ML-r2SCAN+rVV10 gives Pb(001) on Ta2O5(100) (B-type pentoxide structure) (remark: this method failed a lab check) a work of interfacial separation per unit area of 0.4 J m⁻². ML-DFT-r2SCAN gives Ni2ZrIn (space group P63/mmc) an E_f of -0.4 eV atom⁻¹. ML-DFT-r2SCAN gives Al1 Ni1 S7 Y3 (space group P63, hexagonal) (T/K = 300) a lattice contribution to thermal conductivity in the isotopically pure limit of 1.9 W/m-K. ML-DFT-r2SCAN gives WTc deposited on a-ZrO2 (remark: a learned potential made the glass; this method failed a lab check) an effective gate work function φ_m,eff of 4.1 eV. ML-r2SCAN with HSE06 band edges gives NbIr/Si(100) (remark: this method failed a lab check) an E_c − E_F at the interface of 0.5 eV. ML-DFT-r2SCAN gives Au3 La3 Ni1 (space group Imm2, orthorhombic) an unscreened plasma frequency of 3.3 eV. ML-DFT-r2SCAN gives a neutral Y vacancy in Y2TaS5 (space group P-3) (Y-rich) a formation energy of 4.3 eV. ML-DFT-HSE06 gives a Nb-for-Zr substitution (Nb_Zr) in zirconium diselenide (space group P-3m1, trigonal) (remark: further charges may be stable) a trap level E_t − E_v (+/0) of 0.5 eV. ML-DFT-r2SCAN gives a neutral Al monovacancy (V_Al) in Al9 Mo2 (space group P21/c, monoclinic) (Al-rich chemical potentials) a formation energy of 1.8 eV. ML-r2SCAN+rVV10 with HSE06 band edges gives Tl(0001) on In2O3(0001) (corundum structure) an E_c − E_F at the interface of -0.3 eV. ML-r2SCAN+rVV10 with HSE06 band edges predicts that Pnma LaLuO3(100) on Pnma GeSe(100) has a VBO (LaLuO3 − GeSe) of -2.6 eV. ML-r2SCAN+rVV10 with HSE06 band edges gives bcc V(110) on top of trigonal BaMg2As2(0001) (remark: this method failed a lab check) an E_c − E_F at the interface of 0.1 eV. ML-DFT-r2SCAN predicts that the (100) surface of Sr3NiCu2 (space group Pnma) has an E_vac − E_F of 2.6 eV. ML-r2SCAN+rVV10 predicts that the (001) surface plane of aluminium iodide (space group C2/m, monoclinic) has an E_surf of 0.1 J m⁻². ML-DFT-HSE06 predicts that a P-for-N substitution (P_N) in Al7 N8 Y1 (space group Cm, monoclinic) (remark: further charges may be stable) has a trap level E_t − E_v (+/0) of 1.0 eV. ML-r2SCAN+rVV10 predicts that Na4HgP2 (space group R-3m) has an effective hole mass of 1.5 mₑ.